The following values are all machine-learning estimates of the named functional's results, rather than calculations or measurements. Some random noise has been added.

For the segregation energy of one Hf atom in an interstitial position at the SiGe (001) face beneath a layer of titanium (remark: an idealized interface), ML-estimated r2SCAN yields about -3.87 eV.
As for an extra Zr atom between lattice sites at an interface site in the TiNi2Ga (relaxed from COD 1522461)/silicon (111) stack (remark: an idealized interface), the segregation energy (energy change on moving the dopant from inside the semiconductor to its most stable interface site) with ML-estimated r2SCAN comes out at -2.0 eV.
We report the ML-estimated r2SCAN segregation energy per atom (most stable interface position minus a position inside the semiconductor) for the Rh2Ge/silicon (001) heterointerface hosting a single Li interstitial (remark: an idealized interface) as about -1.4 eV.
Applied to In occupying one Si site at the interface of barium monogermanide on silicon (111) (remark: an idealized interface), ML-estimated r2SCAN gives the segregation energy (energy change on moving the dopant from inside the semiconductor to its most stable interface site) as about -1.2 eV.
Going by ML-estimated r2SCAN, the segregation energy (best interface site versus semiconductor bulk, negative values favour pile-up) for the Si-on-Ge substitution at an interface site in the scandium monosilicide/germanium (110) stack (remark: an idealized interface) should be 0.0 eV.
The ML-estimated r2SCAN data give the segregation energy (dopant energy at the best interface site minus that inside the semiconductor) for the Ti interstitial at the germanium (001) face beneath a layer of lanthanum monosilicide (remark: an idealized interface) as about -3.0 eV.
With the ML-estimated r2SCAN functional, the dopant segregation energy for tin on silicon (111) with substitutional Ge at the interface (remark: an idealized interface) works out to -0.2 eV.
Using ML-estimated r2SCAN, we find that the bulk-to-interface transfer energy (dopant energy at the best interface site minus that in the semiconductor) for N on the Ge sublattice at the germanium (001) face beneath a layer of yttrium monosilicide (remark: an idealized interface) is -3.72 eV.
The interface segregation energy obtained with ML-estimated r2SCAN for a substitutional Se atom at an interface site in the lanthanum/silicon (001) stack (remark: an idealized interface) is -3.0 eV.
This section concerns interstitial H at the interface of SiN0.52O1.22 on silicon (001) (remark: an idealized interface; a learned potential made the glass), whose segregation energy (minimum dopant energy over interface sites minus its energy within the semiconductor) in ML-estimated r2SCAN is about -1.8 eV.
For interstitial W at the buried interface of yttrium monosulfide (relaxed from COD 1539528)-covered silicon (111) (remark: an idealized interface), we find the ML-estimated r2SCAN interfacial dopant segregation energy to be about -1.11 eV.
Going by ML-estimated r2SCAN, the best-site segregation energy for a single Ni interstitial at the plane of contact between lutetium oxide and germanium (001) (remark: an idealized interface; a learned potential made the glass) should be -0.41 eV.
